Surrogate-model predictions for real and hypothetical materials (not first-principles results)

1. Sr17Ga4Co2Si2Ge2 [C2/m], neutral Ga-site vacancy, Ga-rich regime: ML-r²SCAN formation energy 1.37 eV
2. ZrGeO4 [I-4m2], Zr migration by the interstitial mechanism, charge: 4, path: the easiest: ML-r2SCAN on a learned potential's paths migration barrier 2.38 eV
3. film of AgMg(110) on BaWO4(001): ML-r2SCAN+rVV10 with HSE06 band edges electron barrier 1.31 eV
4. Cr3In (111) surface [Pm-3m]: ML-BEEF-vdW, on RPBE's structures adsorption energy of H by BEEF-vdW -0.61 eV
5. Rb2SiC2 (313) surface [Fdd2]: ML-r2SCAN+rVV10 ionization energy 1.84 eV
6. ThScZn (112) surface [Pnma]: ML-PBEsol work function 3.56 eV
7. Fr5Cs5Re2O12 [Cm], O-site vacancy: ML-DD-RSH-CAM (remark: further charges may be stable) transition level above valence band (+1/0) 4.20 eV
8. Ir(111)/SnS monolayer junction: ML-r2SCAN+rVV10 unrelaxed work of separation 1.86 J/m²
9. FrCo(SO4)2 [P-1]: ML-r2SCAN+U hole mass 7.8 m_e
10. Ti3C2Cl2/GaSe monolayer junction: ML-r2SCAN+rVV10 unrelaxed work of separation 0.23 J/m²
11. La0.5Bi0.5Ga0.5Sc0.5O3/KTaO3 on SrHf0.25Ti0.75O3(001): an ML model of a dielectric-dependent hybrid + spin-orbit coupling (remark: this method failed a lab check) hole barrier from the first layer into the second 0.97 eV
12. Pd2S [Pnma]: ML-r²SCAN phonon-limited resistivity at 300 K 72 μΩ cm